Neural-network predictions for known or invented materials:

H5MgNa3 in I4/mcm | ML-r2SCAN | maximum polar LO phonon wavenumber 1457 1/cm
F6HfRb2 in C2/m | ML-r2SCAN | maximum polar LO phonon wavenumber 586 1/cm
LaMgP2 in P21/c | ML-r2SCAN and r2SCAN+rVV10 | maximum polar LO phonon wavenumber 388 1/cm
C14H11N3O2 in P-1 | ML-r2SCAN+rVV10 and r2SCAN | maximum polar LO phonon wavenumber 3308 1/cm
AsRuS in P21/c | ML-r2SCAN | maximum polar LO phonon wavenumber 425 1/cm
Cs3IO5 in Cmcm | ML-r2SCAN | maximum polar LO phonon wavenumber 764 1/cm
CaMoF6 in R-3 | ML-PBEsol+U | maximum polar LO phonon wavenumber 629 1/cm
CsO2Y in R-3m | ML-r2SCAN | maximum polar LO phonon wavenumber 504 1/cm
BaO4Sm2 in I4/mmm | ML-r2SCAN and HSE06 | maximum polar LO phonon wavenumber 610 1/cm
Ba2FeGe2S6Se in P-421m | ML-r2SCAN | maximum polar LO phonon wavenumber 415 1/cm
CuNd3S7Sn in P42/mnm | ML-r2SCAN | maximum polar LO phonon wavenumber 395 1/cm
Ca2ZnUN4 in Pmn21 | ML-r2SCAN | maximum polar LO phonon wavenumber 755 1/cm
CaSb2Sr2 in Cmc21 | ML-r2SCAN and r2SCAN+rVV10 | maximum polar LO phonon wavenumber 226 1/cm
As4FeSi4 in P1 | ML-r2SCAN | maximum polar LO phonon wavenumber 459 1/cm
Sr2ZnSnTe4 in P2/m | ML-r2SCAN+rVV10 and r2SCAN | maximum polar LO phonon wavenumber 171 1/cm
Ba2O6SeZn in P21/c | ML-r2SCAN | maximum polar LO phonon wavenumber 687 1/cm